Values estimated by a neural network (not simulated directly)

According to ML-r²SCAN, monoclinic Gd4Y6Sc5Bi5O30 (space group Cc) has a low-frequency dielectric constant of 28.1. At the ML-HSE06 level, hexagonal Mg13Te4Mo3N6O20 (space group P6_3/mmc) shows a low-frequency dielectric constant of 9.7. At the ML-r2SCAN and r2SCAN+rVV10 level, Ba2ScPrTe5 (space group P21/m) shows a low-frequency dielectric constant of 16.3. According to ML-r²SCAN, cubic B3GaP4 (space group P-43m) has a low-frequency dielectric constant of 10.0. According to ML-r2SCANh, monoclinic SrMg4O5 (space group C2/m) has a low-frequency dielectric constant of 16.5. At the ML-r²SCAN level, triclinic SrSi6N4O7 (space group P-1) shows a low-frequency dielectric constant of 8.5. According to ML-PBE0, La3Y3Al2TeO14 (space group P-1) has a low-frequency dielectric constant of 18.7. At the ML-r²SCAN level, LiGeBO4 (space group I-4) shows a low-frequency dielectric constant of 6.40.